Surrogate-model predictions

At the ML-estimated r2SCAN+rVV10 level, P42/mnm MgTa2O6(100) on F-43m BP(100) shows a work of separation (WoS) of 2 J/m^2. At the ML-estimated r2SCAN+rVV10 level, ScGe(111) (Cmcm) grown on WP2(021) (Cmc21) shows a work of separation (WoS) of 1.8 J/m^2. At the ML-estimated r2SCAN+rVV10 level, BaMoO3(100) (Pm-3m) grown on Rh2P(100) (Fm-3m) shows a work of separation (WoS) of 3.7 J/m^2. At the ML-estimated r2SCAN+rVV10 level, P21/m Zn3Mo2O9(001) on R-3m RbDyS2(0001) shows a work of separation (WoS) of 0.5 J/m^2. According to ML-estimated r2SCAN+rVV10, ZrS(001) (P4/nmm) grown on TiN(100) (Fm-3m) has a work of separation (WoS) of 0.8 J/m^2. At the ML-estimated r2SCAN+rVV10 level, Fm-3m Ni(111) on R-3m RbYS2(10-11) (remark: this method failed a lab check: work of separation) shows a work of separation (WoS) of 1.1 J/m^2. According to ML-estimated r2SCAN+rVV10, V(110) (Im-3m) grown on TeO3(01-12) (R-3c) (remark: this method failed a lab check: work of separation) has a work of separation (WoS) of 9 J/m^2. According to ML-estimated r2SCAN+rVV10, Ni2Ge(100) (Pnma) grown on HfGe2(010) (Cmcm) has a work of separation (WoS) of 3.3 J/m^2.